crystal & space group & theory & E$_{f}$ [eV/atom] \\
\hline
Zr$_{5}$Ge$_{2}$As$_{2}$ & #64 & ML-r²SCAN & -1.08 \\
Cr$_{5}$Rh$_{6}$Pd & #71 & ML-r²SCAN & -0.11 \\
ScHfIn$_{6}$ & #123 & ML-r²SCAN & -0.26 \\
ordered Cs$_{1.5}$Na$_{0.5}$InGa$_{2}$F$_{9}$ & #111 & ML-r²SCAN & -2.85 \\
CoPd$_{3}$Au & #8 & ML-r²SCAN & -0.01 \\
Ag$_{2}$ZnAl & #8 & ML-r²SCAN & -0.03 \\
LaYPdCu & #216 & ML-r²SCAN & -0.46 \\
SrFe$_{2}$NiF$_{9}$ & #36 & ML-r²SCAN+U & -2.89 \\